Estimated by a model fitted to DFT

Q: What does ML-estimated r2SCAN give for Hf migration by the vacancy mechanism in CaF2 [Fm-3m] (fluorite-type, on Ca's site, paired with a vacancy of Ca, charge -2)?
A: The migration barrier is 2.25 eV.